| Compound | Symmetry | Case | Functional | E_vac − E_VBM [eV] |
|---|---|---|---|---|
| SiO2 | P42/nmc | (001) surface, from the bulk band edges | ML-r2SCAN | 9.70 |
| Ba2AsN3 | Cmc21 | (010) surface, from the bulk band edges | ML-HSE06 | 2.58 |
| (001) monoclinic AgBi(SO4)2 surface | C2/m | from the bulk band edges | ML-HSE06 | 6.84 |
| (001) tetragonal Cd[Al(OH)4]Cl surface | P4/n | from the bulk band edges | ML-r2SCAN | 7.84 |
| GeB4S7 | Pmn21 | (230) surface, from the bulk band edges | ML-HSE06 | 6.13 |
| (110) orthorhombic Sc2HfO5 surface | Cmcm | from the bulk band edges | ML-HSE06 | 7.39 |
| (001) tetragonal AlHSe surface | P4_2/mmc | from the bulk band edges | ML-HSE06 | 6.14 |
| Ba4OCl6 | P63mc | (10-10) surface, from the bulk band edges | ML-HSE06 | 6.86 |
| (010) orthorhombic Bi2WO6 surface | P2_12_12_1 | from the bulk band edges | ML-HSE06 | 7.24 |
| (311) cubic MnRh2Se4 surface | Fd-3m | from the bulk band edges | ML-r2SCAN | 5.47 |
| (001) orthorhombic ZnTe2O5 surface | Pbcn | from the bulk band edges | ML-r2SCAN | 4.96 |
| (110) tetragonal Ba2MgF6 surface | I4/mmm | from the bulk band edges | ML-r2SCAN | 8.50 |